Rough figures, taken from calculations and perturbed at random

{"compound": "monoclinic ZrO2", "space_group": "P21/c", "system": "Al on Zr's site next to Ca on Zr's site", "method": "approximate HSE06", "remark": "the host may rearrange around Al_Zr–Ca_Zr(0); the host may rearrange around Ca_Zr(0)", "binding energy of the complex for neutral pair from neutral constituents (energy released on pairing) [eV]": 0.68}
{"compound": "bixbyite In2O3", "space_group": "Ia-3, No. 206", "system": "Ti_In–Zn_In complex", "method": "approximate HSE06", "binding energy of the complex for (Ti_In–Zn_In)^{+} from Ti_In^{+} + Zn_In^{0} (energy released on pairing) [eV]": 0.08}
{"compound": "TiO2", "space_group": "I4_1/amd, No. 141", "system": "interstitial Ru diffusion, anatase, q = +2", "method": "approximate r2SCAN", "3D migration energy barrier Em [eV]": 1.36}
{"compound": "zinc-blende GaSb", "space_group": "F-43m", "system": "vacancy of Sb next to interstitial H", "method": "approximate HSE06", "remark": "v_Sb–H_i can rearrange into a lower defect; v_Sb can rearrange into a lower defect", "binding energy of the complex for neutral pair from neutral constituents (energy released on pairing) [eV]": 2.28}
{"compound": "hexagonal GaN", "system": "As_N–F_i complex", "method": "approximate HSE06", "remark": "the host may rearrange around As_N–F_i(+1); As_N–F_i can rearrange into a lower defect; the host may rearrange around As_N–F_i(+3)", "transition level ε(3+/+) measured from the VBM [eV]": 0.68}
{"compound": "cubic CdTe", "system": "P_Te–V_Te complex", "method": "approximate HSE06", "remark": "the host may rearrange around P_Te–v_Te(-1)", "transition level ε(+/-) measured from the VBM [eV]": 1.01}
{"compound": "monoclinic HfO2", "system": "Ba_Hf–Lu_Hf complex", "method": "approximate HSE06", "binding energy of the complex for Fermi level at the conduction band minimum (energy released on pairing) [eV]": 0.1}
{"compound": "HfSiO4", "space_group": "I4_1/amd, No. 141", "system": "La_Hf–Y_Hf complex", "method": "approximate HSE06", "transition level ε(0/-) measured from the VBM [eV]": 0.93}
{"compound": "diamond cubic Si", "space_group": "Fd-3m, No. 227", "system": "C_Si–N_Si complex", "method": "approximate HSE06", "binding energy of the complex for (C_Si–N_Si)^{-} from C_Si^{0} + N_Si^{-} (energy released on pairing) [eV]": 0.96}
{"compound": "zinc-blende GaAs", "space_group": "F-43m", "system": "Si on As's site next to a vacancy of Ga", "method": "approximate HSE06", "remark": "Si_As–v_Ga(0) can rearrange into a lower defect; Si_As–v_Ga can rearrange into a lower defect; v_Ga can rearrange into a lower defect", "binding energy of the complex for neutral pair from neutral constituents (energy released on pairing) [eV]": 1.67}
{"compound": "4H-SiC", "space_group": "P6_3mc, No. 186", "system": "Al_Si–Ge_Si complex", "method": "approximate HSE06", "binding energy of the complex for (Al_Si–Ge_Si)^{0} from Al_Si^{0} + Ge_Si^{0} (energy released on pairing) [eV]": -0.12}
{"compound": "quartz (SiO2)", "space_group": "P3_221, No. 154", "system": "Zr_Si–V_Si complex", "method": "approximate HSE06", "remark": "Zr_Si–v_Si can rearrange into a lower defect", "transition level ε(0/-) measured from the VBM [eV]": 2.9}